PbHf0.5Zr0.5O3/lead titanate heterojunction, coherently strained to (001)-oriented Ca0.5Pb0.5HfO3 by an ML model of a dielectric-dependent hybrid+SOC (remark: this method failed a lab check) -> CBO (second layer − the first layer) -0.7 eV
Al0.38Hf0.38Si0.24Ox glass by ML-r2SCAN+rVV10 (remark: a learned potential made the glass) -> Young's modulus (Y) 123 GPa
BaLiCrS3 [P-3m1] by ML-DFT (r2SCAN) -> shear modulus of elasticity 36 GPa
Mn2Ga9Ir [#164] by ML-DFT (r2SCAN) -> bulk resistivity at room temperature 56 μΩ·cm
P2S3 [P21/m] by ML-r2SCAN+D4 -> shear modulus of elasticity 7 GPa
Mg0.46P0.45Al0.09Ox glass by ML-r2SCAN+rVV10 (remark: a learned potential made the glass) -> formation energy E_f -2.8 eV atom⁻¹
orthorhombic Ru2Si(001)/orthorhombic strontium hafnate (010) junction by ML-r2SCAN+rVV10 (remark: this method failed a lab check) -> work of separation (WoS) 1.6 J m-2
KNa2BO3 [#59], carbon-for-oxygen substitution (C_O) by ML-DD-RSH-CAM (remark: further charges may be stable) -> (0/1-) acceptor level above the valence band 5.7 eV
Y8Au2Ga [C2/m] by ML-DFT (r2SCAN) -> compression modulus 56 GPa
Ge18H27C7Br2O5 [#4] by ML-r2SCAN+rVV10 -> estimated E_gap 1.8 eV
arsenic(01-12)/monolayer zirconium disulfide by ML-r2SCAN+rVV10 with HSE06 band edges (remark: this method failed a lab check) -> n-type barrier height 0.3 eV
film of monoclinic gallium(III) selenide (010) on rhombohedral CaSnF6(01-12) by ML-r2SCAN+rVV10 with HSE06 band edges -> VBO (film − the substrate) 5.7 eV
BaSm2Ti3O10 [#54] by ML-DFT (r2SCAN) -> electron effective mass m* 0.9 mₑ
InP0.25As0.75/Ga0.25In0.75As heterojunction, coherently strained to (001)-oriented InP by ML-HSE06+SOC (remark: this method failed a lab check) -> CBO (second layer − the first layer) -0.1 eV
LuY2O6 [#162], neutral oxygen vacancy (V_O), oxygen chemical potential at its upper limit by ML-r2SCAN+rVV10 -> energy of formation -0.4 eV
Cs5Na5Al6B4Te20 [I-4] by ML-B3LYP -> ε(0) 8
W4Mn4B3C [#6] by ML-DFT (r2SCAN) -> shear modulus of elasticity 172 GPa
Ti3IrN [#221] by ML-DFT (r2SCAN) -> E_f -1.3 eV atom⁻¹
Ga0.93Ta0.07Ox glass by ML-r2SCAN+rVV10 (remark: a learned potential made the glass) -> formation energy E_f -2.1 eV atom⁻¹
bilayer SiSe2 by ML-r2SCAN+rVV10 (remark: this method failed a lab check) -> reversible work of separation per unit interface area 0.25 J m-2
Mn3In2BiO9 [#161], T/K = 300 by ML-r2SCAN+U -> lattice thermal conductivity without isotope scattering 2.9 W/m·K
Ca5CrInGa4Ru [#51] by ML-DFT (r2SCAN) -> compression modulus 48 GPa
monolayer PdSe2 on Y(10-10) by ML-r2SCAN+rVV10 with HSE06 band edges (remark: this method failed a lab check) -> n-type barrier height 1.2 eV
Mg3Pd5Ag [P63/mcm] by ML-DFT (r2SCAN) -> Drude plasma energy ħΩ_p 5.3 eV
La0.5Y0.5Ga0.25Sc0.75O3/CaTi0.75Ge0.25O3 on SrSnO3(001) by an ML model of a dielectric-dependent hybrid+SOC (remark: this method failed a lab check) -> CBO (second layer − the first layer) -2.5 eV
Cr4TaC5 [#87], (001) face by ML-DFT (r2SCAN) -> E_surf 1.4 J m-2
Im-3m Li(100) on R-3 CaMgC2O6(10-11) by ML-r2SCAN+rVV10 with HSE06 band edges (remark: this method failed a lab check) -> n-type barrier height 1.2 eV
Mg4RhAg [P4/mmm] by ML-DFT (r2SCAN) -> compression modulus 63 GPa
amorphous C0.4Hf0.6O2/gallium nitride stack by ML-r2SCAN with hybrid band edges (remark: a learned potential made the glass; this method failed a lab check) -> CBO (insulator − the semiconductor) 2.5 eV
Ca2Sn4Te2I5Br3 [#62] by ML-r2SCAN+rVV10 -> estimated E_gap 1.7 eV
SnGeSe2 [Pmc21] by ML-DFT (r2SCAN) -> optical permittivity ε_opt 14
OsPt7 [P-6m2], Pt migration by the vacancy mechanism, path: the easiest by ML-r2SCAN on a learned potential's paths -> activation barrier for hopping 1.2 eV